# Learned estimates of DFT results for real and hypothetical materials (not first-principles results)

| Compound | Symmetry | Theory | Crystal binding energy relative to isolated atoms [eV per atom] |
|---|---|---|---|
| KMoAs | P6₃/m, #176 | ML-r2SCAN | 3.45 |
| Cr2IrSe5 | P-1 | ML-r2SCAN+rVV10 | 4.18 |
| Pd₃Pb₂Si | Amm2, #38 | ML-r2SCAN | 4.08 |
| Mg₃ZnGe₄O₁₂ | I4₁/amd, #141 | ML-r2SCAN | 4.95 |
| Li6UBeCdS8 | Pmc21 | ML-r2SCAN | 3.95 |
| Sc₈TaInFe₃W | Cmcm, #63 | ML-r2SCAN | 4.64 |
| Si₈H₁₄N₄S | P1̄, #2 | ML-r2SCAN+rVV10 | 3.88 |
| LaRhBi₃ | P2₁/m, #11 | ML-r2SCAN | 3.84 |